ZrThB4 (space group P6/mmm) / ML-r²SCAN / K$_{0}$: 207 GPa
cubic MgBe$_{3}$Te$_{4}$ (space group P$\bar{4}$3m, cubic), diffusion of interstitial Te, path: the easiest / ML-r²SCAN+rVV10 on a learned potential's paths / activation barrier for hopping: 0.15 eV